# Learned estimates of DFT results for real and hypothetical materials (not calculations)

ML-r2SCAN meta-GGA run on PdFe2V [Ama2, #40] finished: maximum plasma frequency = 3.7 eV
ML-r2SCAN meta-GGA run on ThCo6Ge6 [P6/mmm] finished: maximum plasma frequency = 3.5 eV
ML-r2SCAN meta-GGA run on YCoPdGe2 [I-4m2] finished: maximum plasma frequency = 4.1 eV
ML-r2SCAN meta-GGA run on PdPt3 [I4/mmm] finished: maximum plasma frequency = 7.1 eV
ML-r2SCAN meta-GGA run on NiCaGe [Pnma, #62] finished: maximum plasma frequency = 4.0 eV
ML-r2SCAN meta-GGA run on InZn2Pd4Ti [P4/mmm, #123] finished: maximum plasma frequency = 5.2 eV
ML-r2SCAN meta-GGA run on IrRu2 [I4/mmm, #139] finished: maximum plasma frequency = 9.4 eV
ML-r2SCAN meta-GGA run on Ga8In2Cu [P4/mmm, #123] finished: maximum plasma frequency = 8.1 eV
ML-r2SCAN meta-GGA run on Ni6NbHf [P-6m2, #187] finished: maximum plasma frequency = 3.7 eV
ML-r2SCAN meta-GGA run on La2Pd3Ge5 [Amm2] finished: maximum plasma frequency = 4.1 eV
ML-r2SCAN meta-GGA run on In7Zn16TiY8 [Cm, #8] finished: maximum plasma frequency = 3.1 eV
ML-r2SCAN meta-GGA run on Cd2YSe4 [Cmcm, #63] finished: maximum plasma frequency = 3.0 eV
ML-r2SCAN meta-GGA run on Pt6Ga2ZnSr [I4/mmm, #139] finished: maximum plasma frequency = 4.4 eV
ML-r2SCAN meta-GGA run on Zn3Pd4Zr [R-3m, #166] finished: maximum plasma frequency = 5.3 eV
ML-r2SCAN meta-GGA run on FeLiGe [P21/m, #11] finished: maximum plasma frequency = 3.0 eV
ML-r2SCAN meta-GGA run on Ga3MnSc3Ge2 [P-62m, #189] finished: maximum plasma frequency = 2.3 eV
ML-r2SCAN meta-GGA run on Ga5Au2Sb [I4/mcm] finished: maximum plasma frequency = 6.1 eV
ML-r2SCAN meta-GGA run on RuPdLa2B2 [Pmm2, #25] finished: maximum plasma frequency = 3.7 eV
ML-r2SCAN meta-GGA run on LaPdInGa [R3m] finished: maximum plasma frequency = 4.4 eV
ML-r2SCAN meta-GGA run on Bi2HfSc [Cmcm, #63] finished: maximum plasma frequency = 3.3 eV
ML-r2SCAN meta-GGA run on Mg9ZnGa21SiRh8 [C2/c, #15] finished: maximum plasma frequency = 3.8 eV
ML-r2SCAN meta-GGA run on AlAu8Si2 [Immm, #71] finished: maximum plasma frequency = 5.9 eV
ML-r2SCAN meta-GGA run on La6PdAu [I4/mmm] finished: maximum plasma frequency = 3.4 eV
ML-r2SCAN+rVV10 run on MgAg6Sn [P-6m2] finished: maximum plasma frequency = 6.6 eV